A fitted model's guesses for materials that may not exist.

Q: What does ML-rev-vdW-DF2 give for Nb4SbO8(PO4)3 (P-4)?
A: The predicted band gap is 2.5 eV.

Q: What does ML-r2SCAN give for Dy2TiO5 (P4/m) (remark: 4f levels left out)?
A: The predicted band gap is 3.5 eV.

Q: What does ML-r2SCAN+rVV10 give for Na4Gd4Zr19 (I-43m)?
A: The predicted band gap is 0.0 eV.

Q: What does ML-r2SCAN+rVV10 give for Ta3SeBr7 (P6_3mc)?
A: The predicted band gap is 1.0 eV.

Q: What does ML-r2SCAN give for Na2AgP (Cmcm)?
A: The predicted band gap is 1.0 eV.

Task: estimate the ML-r2SCAN result for Sr2NiCu6Zn (C2/m).
Answer: predicted band gap 0.0 eV

Q: What does ML-r2SCAN give for Mg3Se2Te (P6_3/mmc)?
A: The predicted band gap is 1.5 eV.

Q: What does ML-r2SCAN give for Mg2Co3O8 (I-4)?
A: The predicted band gap is 0.4 eV.

Task: estimate the ML-r2SCAN+U result for CaMn2SnO6 (P4_2/n).
Answer: predicted band gap 0.5 eV

Task: estimate the ML-r2SCAN result for YAlInAs2P (P1).
Answer: predicted band gap 0.9 eV

Task: estimate the ML-r2SCAN+rVV10 result for Rb3In2ThSi6 (C2/m).
Answer: predicted band gap 0.0 eV

Task: estimate the ML-r2SCAN+rVV10 result for Cs4Cd3GeI12 (R-3m).
Answer: predicted band gap 1.7 eV

Q: What does ML-r2SCAN give for K2Zn3Te4 (C2)?
A: The predicted band gap is 2.1 eV.

Q: What does ML-r2SCAN give for TiGe2Cu (I-4m2)?
A: The predicted band gap is 0.0 eV.

Task: estimate the ML-r2SCAN result for La4Gd3Rh2 (P2/m).
Answer: predicted band gap 0.0 eV

Q: What does ML-r2SCAN give for Mn2MoPd3Au6 (P-4m2)?
A: The predicted band gap is 0.0 eV.